Estimates, from a fitted model

ML-estimated refraction index
Na2Ca2S3O12 (space group P212121): 1.54
BaCl2H12O6: 1.54
SrH4SO6: 1.54
H4IN: 1.76
Fe0.315Co0.735Mn0.01Ge0.96H6O6: 1.69
Bi0.1Sb0.9Br3: 2.37
K2Sr2TeO6: 1.73
ScSeF7: 1.46